# Values estimated by a neural network

ML-r2SCAN with hybrid band edges gives a Sc0.7Y0.3O0.91N0.39 gate dielectric on SiGe3 (remark: a learned potential made the glass; this method failed a lab check) a CBO (Sc0.7Y0.3O0.91N0.39 relative to SiGe3) of 1.7 eV.
ML-r2SCAN with hybrid band edges gives a Hf0.8Be0.2O1.8 gate dielectric on ML WS2 (remark: a learned potential made the glass; this method failed a lab check) a CBO (Hf0.8Be0.2O1.8 relative to WS2) of 2.1 eV.
ML-r2SCAN with hybrid band edges gives a Ga0.5Ta0.5O1.71N0.19 gate dielectric on ML MoSe2 (remark: a learned potential made the glass; this method failed a lab check) a CBO (Ga0.5Ta0.5O1.71N0.19 relative to MoSe2) of 0.9 eV.
ML-r2SCAN with hybrid band edges gives a Sc0.9Si0.1O1.29Ca0.14 gate dielectric on GaN (remark: a learned potential made the glass; this method failed a lab check) a CBO (Sc0.9Si0.1O1.29Ca0.14 relative to GaN) of 1.8 eV.